Machine-learning estimates, not calculations

Ti-terminated TiB2(0001) (aluminium diboride type) covered by Ti(0001); ML-r2SCAN+rVV10 (remark: this method has passed no lab check, and failed one on pairs that react); work of separation: 4.49 J/m2
W5Si3(100) with a Ta2Ni(101) overlayer; ML-r2SCAN+rVV10; work of separation: 4.44 J/m2
AlWO4(20-1) with a NiGe(011) overlayer; ML-r2SCAN+rVV10 (remark: this method failed a lab check: work of separation); work of separation: 0.72 J/m2
InTaO4(010) (wolframite type) covered by Rh(001); ML-r2SCAN+rVV10 (remark: this method failed a lab check: a work of adhesion's change between two substrates); work of separation: 1.8 J/m2
CdZnTe2(100) [zincblende (110)] with a cubic TaN(100) overlayer; ML-r2SCAN+rVV10 (remark: this method failed a lab check: work of separation); work of separation: 0.81 J/m2
KO(111) with a TaRu(101) overlayer; ML-r2SCAN+rVV10 (remark: this method failed a lab check: work of separation); work of separation: 0.52 J/m2
cubic CdS(110) with a Zr5Te6(11-20) overlayer; ML-r2SCAN+rVV10 (remark: this method failed a lab check: work of separation); work of separation: 1.01 J/m2
CdSiAs2(110) with an Al(110) overlayer; ML-r2SCAN+rVV10 (remark: this method failed a lab check: work of separation); work of separation: 1.05 J/m2
BiInO3(010) with a Nb2GaC(0001) overlayer; ML-r2SCAN+rVV10 (remark: this method failed a lab check: work of separation); work of separation: 3.64 J/m2
Sb2S3(100) with a LuPd(110) overlayer; ML-r2SCAN+rVV10 (remark: this method failed a lab check: work of separation); work of separation: 1.87 J/m2
Lu(10-11) with a TaP(001) overlayer; ML-r2SCAN+rVV10; work of separation: 4.5 J/m2
Cmcm YSi(010) on I4/mcm SrS2(112); ML-r2SCAN+rVV10 (remark: this method failed a lab check: work of separation); work of separation: 1.73 J/m2
YSF(10-10) with an orthorhombic BaTiO3(100) overlayer; ML-r2SCAN+rVV10; work of separation: 0.65 J/m2
VH2(111) with a Pt2Ge(11-21) overlayer; ML-r2SCAN+rVV10; work of separation: 2.31 J/m2
Li3PO4(010) (lithiophosphate type) covered by Ce(001); ML-r2SCAN+rVV10 (remark: this method failed a lab check: a work of adhesion's change between two substrates); work of separation: 0.71 J/m2
Pm-3m TmAu(110) on I4/m Ba2CaWO6(112); ML-r2SCAN+rVV10 (remark: this method failed a lab check: work of separation); work of separation: 1.9 J/m2
Bi2O2Te(101) with a NiSi2(111) overlayer; ML-r2SCAN+rVV10 (remark: this method failed a lab check: work of separation); work of separation: 1.14 J/m2
Ti2GaN(0001) with a LaRu2(110) overlayer; ML-r2SCAN+rVV10; work of separation: 4.58 J/m2
MgF2(110) with a PdCoO2(01-15) overlayer; ML-r2SCAN+rVV10 (remark: this method failed a lab check: work of separation); work of separation: 0.66 J/m2
Hf2S(10-10) with a WSi2(001) overlayer; ML-r2SCAN+rVV10; work of separation: 2.56 J/m2
Cs2O(10-14) with a Pd(100) overlayer; ML-r2SCAN+rVV10 (remark: this method failed a lab check: work of separation); work of separation: 1.09 J/m2
P4/mcc TaTe4(110) on Fm-3m Cu(111); ML-r2SCAN+rVV10; work of separation: 1.12 J/m2
rhombohedral LaAlO3(10-14) with a Nb2AlC(0001) overlayer; ML-r2SCAN+rVV10 (remark: this method failed a lab check: work of separation); work of separation: 2.2 J/m2
FeAl6(001) with a Cu(100) overlayer; ML-r2SCAN+rVV10; work of separation: 2.93 J/m2
SnF4(001) with a Sr2TiO4(001) overlayer; ML-r2SCAN+rVV10; work of separation: 0.54 J/m2
Ag2ZnSiO4(010) with a hexagonal C(0001) overlayer; ML-r2SCAN+rVV10 (remark: this method failed a lab check: work of separation); work of separation: 0.44 J/m2
Hf2N2S(01-11) with an AlNbO4(20-1) overlayer; ML-r2SCAN+rVV10; work of separation: 1.23 J/m2
ZnSiAs2(110) with a RuB2(110) overlayer; ML-r2SCAN+rVV10 (remark: this method failed a lab check: work of separation); work of separation: 2.06 J/m2
PtGe2(110) with a V3B2(100) overlayer; ML-r2SCAN+rVV10; work of separation: 3.59 J/m2
Pnma Pt3Ge2(101) on Fm-3m K2O(111); ML-r2SCAN+rVV10 (remark: this method failed a lab check: work of separation); work of separation: 0.97 J/m2
Ir3Si(001) with a Mg(10-10) overlayer; ML-r2SCAN+rVV10; work of separation: 3.84 J/m2
TaB2(10-12) with a Pb(111) overlayer; ML-r2SCAN+rVV10; work of separation: 2.24 J/m2